{"compound": "CuZn(110) in contact with MoB(110) (α-MoB type)", "method": "ML-r²SCAN+rVV10", "remark": "this method failed a lab check", "interfacial cleavage energy [J m⁻²]": 3.1}
{"compound": "Pd(111) on MgF2(100) (rutile structure)", "method": "ML-r²SCAN+rVV10", "remark": "this method failed a lab check", "interfacial cleavage energy [J m⁻²]": 0.4}
{"compound": "Tl(0001) on ZrSiO4(101) (zircon structure)", "method": "ML-r²SCAN+rVV10", "remark": "this method failed a lab check", "interfacial cleavage energy [J m⁻²]": 0.7}
{"compound": "Ni(111) in contact with SrMoO3(110) (cubic perovskite type)", "method": "ML-r²SCAN+rVV10", "remark": "this method failed a lab check", "interfacial cleavage energy [J m⁻²]": 2.1}
{"compound": "Al(111) in contact with W2C(101) (ζ-Fe2N type)", "method": "ML-r²SCAN+rVV10", "remark": "this method failed a lab check", "interfacial cleavage energy [J m⁻²]": 3.4}
{"compound": "Ni(001) in contact with Ti5Si3(10−10) (Mn5Si3 type)", "method": "ML-r²SCAN+rVV10", "remark": "this method failed a lab check", "interfacial cleavage energy [J m⁻²]": 4.8}
{"compound": "Ag(111) in contact with Si-terminated Mo5Si3(110) (W5Si3 type)", "method": "ML-r²SCAN+rVV10", "remark": "this method failed a lab check", "interfacial cleavage energy [J m⁻²]": 2.1}
{"compound": "Sr(001) in contact with BeO(11−20) (wurtzite type)", "method": "ML-r²SCAN+rVV10", "remark": "this method failed a lab check", "interfacial cleavage energy [J m⁻²]": 0.4}
{"compound": "In(101) in contact with MgCO3(10−14) (calcite type)", "method": "ML-r²SCAN+rVV10", "remark": "this method failed a lab check", "interfacial cleavage energy [J m⁻²]": 0.3}
{"compound": "Pb(001) in contact with HfSi(111) (FeB type)", "method": "ML-r²SCAN+rVV10", "remark": "this method failed a lab check", "interfacial cleavage energy [J m⁻²]": 1.3}
{"compound": "Zn(0001) in contact with GaN(11−20) (wurtzite type)", "method": "ML-r²SCAN+rVV10", "remark": "this method failed a lab check", "interfacial cleavage energy [J m⁻²]": 1.2}
{"compound": "Au(001) in contact with C-terminated W2C(110) (ζ-Fe2N type)", "method": "ML-r²SCAN+rVV10", "remark": "this method failed a lab check", "interfacial cleavage energy [J m⁻²]": 2.4}
{"compound": "Sr(111) in contact with SrHfO3(001) (orthorhombic perovskite type)", "method": "ML-r²SCAN+rVV10", "remark": "this method failed a lab check", "interfacial cleavage energy [J m⁻²]": 1.0}
{"compound": "Cu3Au(111) in contact with ZrO2(−111) (baddeleyite structure)", "method": "ML-r²SCAN+rVV10", "remark": "this method failed a lab check", "interfacial cleavage energy [J m⁻²]": 0.9}
{"compound": "Zn(0001) on C-ended WC(0001) (tungsten carbide structure)", "method": "ML-r²SCAN+rVV10", "remark": "this method failed a lab check", "interfacial cleavage energy [J m⁻²]": 2.7}
{"compound": "Ni(001) in contact with Al-terminated Ti2AlN(0001) (211 MAX type)", "method": "ML-r²SCAN+rVV10", "remark": "this method failed a lab check", "interfacial cleavage energy [J m⁻²]": 4.7}